Rh5CuIr4 in P4/mmm was studied in ML-r2SCAN, where its plasma frequency equals 6.90 eV. Li6Y2Ga3NO12 in Pm was studied in ML-r2SCAN, where its r2SCAN-BTE orientationally averaged lattice thermal conductivity at 300 K in the isotopically pure limit equals 4.1 W/(m·K). La4Cr3Ni in P-62m, #189 was studied in ML-r2SCAN, where its plasma frequency equals 1.91 eV. Within ML-r2SCAN, Mg3NiHg2 in Cmmm, #65 is found to have a bulk elastic modulus of 66 GPa. amorphous Hf45Al40Y9La6 oxynitride with 24% N was studied in ML-r2SCAN+rVV10 (remark: a learned potential made the glass), where its E equals 145 GPa. Within ML-r2SCAN, Mn3CoPt12 in P4/mmm is found to have an estimated band gap of 0.00 eV. Within ML-r2SCAN+U, CuPd2O3 in Cmme, #67 is found to have an estimated band gap of 0.50 eV. a-Mg-Si-O-N (cation ratio Mg:Si = 68:32, N/(N+O) = 0.41) was studied in ML-r2SCAN+rVV10 (remark: a learned potential made the glass), where its density equals 2.89 g/cc. MgMnPd2Al2 in P-3m1 was studied in ML-r2SCAN, where its plasma frequency equals 5.36 eV. Within ML-DD-RSH-CAM, a fluorine atom occupying a selenium lattice site (F_Se) in K2Se3 in Cmc21, #36 (remark: further charges may be stable) is found to have a (+/0) charge transition level above the VBM of 0.74 eV. Within ML-r2SCAN+rVV10, orthorhombic cobalt digermanide (110) grown on tetragonal CuMnAs(001) (remark: this method failed a lab check) is found to have a work of separation W_sep of 3.09 J/m². The (001) surface of C24H14O4 in P-1 was studied in ML-RPBE, where its O adsorption energy (RPBE) equals 2.20 eV. Within ML-r2SCAN, AgCu3Mo2Te8 in C2 is found to have an estimated band gap of 0.09 eV. Within ML-HSE06 with spin–orbit coupling, a Ga0.9375In0.0625Sb/Al0.5625Ga0.4375P0.3125Sb0.6875 heterostructure, pseudomorphic on GaSb(001) (remark: this method failed a lab check) is found to have a valence-band edge of the first layer above that of the second layer of 0.35 eV. Within ML-r2SCAN, the (Co_Mg + Mg_Co) defect complex in MgCo3 in P4/mmm, #123 (charge: 0) is found to have a formation energy of a close antisite pair of 0.57 eV. Within an ML model of the study of adsorption in HSE06+D4 (starting from r2SCAN's structures), the (102) surface of CdBeSe2 in I-42d is found to have an oxygen adsorption energy E_ads at the HSE06-D4 level of 1.31 eV. K4Zn7In4SnTe16 in I-4, #82 was studied in ML-HSEsol, where its formation energy from the elements equals -0.63 eV atom⁻¹. Within ML-r2SCAN+rVV10 with HSE06 band edges, monolayer InSe on VTe2 (remark: this method failed a lab check) is found to have a barrier height ΦBn of 0.78 eV. Within ML-r2SCAN, a-SiZrBOx (Si:Zr:B = 57:23:20) (remark: a learned potential made the glass) is found to have a static relative permittivity εr of 6.05. cubic zinc telluride (110) on an orthorhombic silicon disulfide (100) substrate was studied in ML-r2SCAN+rVV10 with HSE06 band edges, where its valence-band edge of the film above that of the substrate equals 1.61 eV. Within ML-r2SCAN, Y2PtGe3 in P6/mmm, #191 is found to have an estimated band gap of 0.00 eV. In0.9375Ga0.0625P0.5Sb0.5/In0.75Al0.25As0.75Sb0.25 on GaSb(110) was studied in ML-HSE06 with spin–orbit coupling (remark: this method failed a lab check), where its valence-band edge of the first layer above that of the second layer equals 0.15 eV. Within ML-r2SCAN+rVV10, body-centered cubic tungsten(110) grown on orthorhombic tetraindium tritelluride (010) (remark: this method failed a lab check) is found to have a work of separation W_sep of 1.85 J/m². NdBi2O4Br in P4/mmm, #123 was studied in ML-r2SCAN, where its effective mass of electrons equals 0.266 m_e.